Learned estimates of DFT results for real and hypothetical materials.

amorphous Sb48Ge16S36 by ML-r2SCAN+rVV10 (remark: a learned potential made the glass) => density 4.77 g/cm³
non-crystalline Ta-Mg-Nb-Si-O (cation ratio Ta:Mg:Nb:Si = 35:34:27:4) by ML-r2SCAN+rVV10 (remark: a learned potential made the glass) => density 5.63 g/cm³